## Be2CdMgSe4 (space group No. 121), (102) surface, from the bulk band edges
ML-HSE06 hybrid DFT results
ionization potential: 6.4 eV

## FNbO8Pb2Se2 (space group No. 4), (10-2) surface, from the bulk band edges
ML-r2SCAN meta-GGA results
ionization potential: 6.7 eV